Compound  Space group  System  Method  Result
tetragonal LaTh2CuAs4  I-42d  Cu and Th on each other's sites, charge: 0  ML-r2SCAN  close anti-site pair energy 3.12 eV
trigonal CdSi2Ag4HgS8  P-31c  -  ML-HSE06  estimated energy gap 1.80 eV